Rough figures, taken from calculations and perturbed at random

{"formula": "monoclinic HfO2", "case": "extra, interstitial H atom paired with a H atom at an interstitial site", "xc": "approximate HSE06", "binding energy (positive if they attract) (H_i(-1) + H_i(+1) → H_i–H_i(0)) [eV]": 0.96}
{"formula": "monoclinic ZrO2", "case": "substitutional Si on the Zr sublattice next to a Ti_Zr substitution", "xc": "approximate HSE06", "+1/0 transition level relative to the CBM (downward) [eV]": 4.91}